Surrogate-model predictions

ML-HSE06 predicts that the Se_O–B_Sn center in rutile SnO2 (P42/mnm) (remark: shallow levels aren't counted) has a (5+/3+) defect level below the bottom of the conduction band of 2.49 eV.
ML-predicted HSE06 predicts that the Vac_N–Vac_N center in beta-Si3N4 (remark: shallow levels aren't counted) has a (-/2-) defect level below the bottom of the conduction band of 2.3 eV.
ML-HSE06 gives the W_Si–As_O center in hafnon (HfSiO4) (remark: shallow levels aren't counted) a (0/-) defect level below the bottom of the conduction band of 2.44 eV.
ML-HSE06 predicts that Mg on Hf's site next to interstitial Mn in monoclinic HfO2 (P21/c) (remark: shallow levels aren't counted) has a (+/0) defect level below the bottom of the conduction band of 3.06 eV.
ML-estimated HSE06 predicts that the Si_O–P_Ga center in β-Ga2O3 (remark: shallow levels aren't counted) has a (4+/2+) defect level below the bottom of the conduction band of 2.42 eV.
estimated HSE06 predicts that the Co_i–Al_Hf center in monoclinic HfZrO4 (Pc) (modeled as an ordered alloy) (remark: shallow levels aren't counted) has a (4+/3+) defect level below the bottom of the conduction band of 5 eV.
ML-estimated HSE06 predicts that Sc on In's site next to interstitial Ga in CuAu-I ordered InGaAs2 (P-4m2) (an ordered alloy) (remark: shallow levels aren't counted) has a (3+/+) defect level below the bottom of the conduction band of 0.34 eV.
ML-estimated HSE06 predicts that Ga on Zr's site next to Se on O's site in ZrSiO4 (I41/amd) (remark: shallow levels aren't counted) has a (0/-) defect level below the bottom of the conduction band of 4.51 eV.
surrogate HSE06 gives S on Sb's site next to a vacancy of Ga in zinc-blende GaSb (F-43m) (remark: shallow levels aren't counted) a (-/2-) defect level below the bottom of the conduction band of 0.55 eV.
ML-estimated HSE06 predicts that the Lu_Si–B_Si center in orthorhombic Si2N2O (Cmc21) (remark: shallow levels aren't counted) has a (-/2-) defect level below the bottom of the conduction band of 3.97 eV.
ML-predicted HSE06 predicts that a vacancy of O next to interstitial C in wurtzite BeO (P63mc) (remark: shallow levels aren't counted) has a (-/2-) defect level below the bottom of the conduction band of 2.37 eV.
ML-estimated HSE06 predicts that Ni on Al's site next to W on Al's site in α-Al2O3 (R-3c) (remark: shallow levels aren't counted) has a (4-/5-) defect level below the bottom of the conduction band of 0.06 eV.